None of the values below was calculated or measured; each is a machine-learned estimate of what the named method would yield. Some random noise has been added.

What does ML-predicted r2SCAN give for the interfacial work of separation of the interface between NiAl(110) and TiO2-ended SrTiO3(001) (cubic perovskite structure) containing C at an areal density of 8.8 nm^-2 (remark: not checked against measurements)? 0.6 J/m2.
The segregation energy per atom (most stable interface position minus a position inside the semiconductor) obtained with ML-predicted r2SCAN for substitutional B on the Si site at the interface of Cr on Si(001) (remark: an idealized interface) is -0.5 eV.
According to ML-predicted r2SCAN, the minimum segregation energy (interface minus semiconductor interior, at the most favourable site) for an extra Ru atom between lattice sites at the plane of contact between Zn and Si(110) (remark: an idealized interface) equals -1.6 eV.
The ML-predicted r2SCAN prediction for the dopant segregation energy (best interface site relative to the semiconductor interior, negative if the interface is preferred) of one Cu atom in an interstitial position at the interface that Si(001) forms with amorphous AlO1.29N0.14 (remark: an idealized interface; a learned potential made the glass) is -0.3 eV.
The ML-predicted r2SCAN data give the solute segregation energy (energy with the dopant at its preferred interface site less that with it in the semiconductor) for a single Pd interstitial at the Si(111) face beneath a layer of Zr2Si (remark: an idealized interface) as -2.04 eV.
According to ML-predicted HSE06, the neutral binding energy (referenced to the two isolated neutral defects, positive if pairing is favoured) for the 1NN complex of the Ni-on-Ge substitution with the Sb_Ge substitutional defect in SiGe, ordered as zinc blende (the real alloy is random) equals about 1.3 eV.
If you need the interfacial work of separation for the Nb(110)-on-HfN(110) (rock salt structure) interface carrying 0.86 ML of O (remark: this method has passed no lab check, and failed one on pairs that react), ML-predicted r2SCAN+rVV10 gives 2.5 J/m².
Next is a vacant site bordered by two As and two P in substitutional positions in silicon, where ML-predicted HSE06 puts the total binding energy (neutral cluster relative to all its separate neutral parts, positive if bound) at 7.22 eV.
As for a substitutional P atom at the interface between PtGe and Si(001) (remark: an idealized interface), the segregation energy (best interface site versus semiconductor bulk, negative values favour pile-up) with ML-predicted r2SCAN comes out at about -0.8 eV.
The ML-predicted HSE06 result for the neutral complex binding energy of S on the O sublattice and the Al_i defect on neighbouring sites in polar orthorhombic HfO2 is 0.2 eV.
For TiSi(210) (FeB structure) covered first with Mn at 2.7 atoms per nm² and then with In(101) (remark: not checked against measurements), ML-predicted r2SCAN gives the relaxed work of separation (cost per unit area of detaching the film, with the impurity on the more favourable face) as 1.73 J/m².
